Within ML-r²SCAN with HSE06 band edges, the Rh2Si/AlSb(001) contact (remark: this method failed a lab check) is found to have a p-type barrier height of 0.53 eV.

Within ML-r2SCAN, Pt5NiMg4 (P4/mmm) (remark: probably metallic, and in good metals electrons carry most of the heat) is found to have a minimum lattice thermal conductivity of 0.805 W/(m K).

Within ML-r2SCAN, Ga9Cu2Ba3 (Immm) is found to have a minimum plasma frequency of 2.83 eV.

F on the O site in hafnium tungstate (C2/c) (growth conditions most conducive to defect formation) was studied in ML-r²SCAN with HSE06 band edges (remark: further charges may be stable), where its formation energy in the 0 charge state with the Fermi level at the valence band maximum equals 1.10 eV.